Estimates from a network trained on simulations for possibly hypothetical materials

ML-r²SCAN run on ScTaMn₄ [R3m, No. 160] finished: interband ε2 (3 eV) = 16.7
ML-HSE06 run on TiO(SO₄)·H₂O [P1̄, No. 2] finished: density = 2.61 g/cm³
ML-r²SCAN+rVV10 with HSE06 band edges run on Fm3̄m sodium sulfide (110) contacted by Fm3̄m neodymium antimonide (100), fit 2 (remark: this method failed a lab check; 4f levels left out) finished: hole barrier = 2.66 eV
ML-r²SCAN shifted to the HSE06 gap run on Na₃Mg₂AuO₆ [C2/m, No. 12] finished: birefringence at 589 nm = 0.182